# Predictions of a model fitted to DFT

We ran ML-r²SCAN on the (11-20) facet of CuZrSi (P-62m, No. 189) and found that its surface energy is 2.07 J/m².

When the (021) surface of Sb2HgPSe2S2 (C2) is calculated with ML-r²SCAN, the surface energy is 0.21 J/m².

When the (100) facet of V4Cs2O9 (I-42d, No. 122) is calculated with ML-r²SCAN, the surface energy is 0.47 J/m².

We ran ML-r²SCAN on the (001) surface of AlPtRh (Cmcm) and found that its surface energy is 1.95 J/m².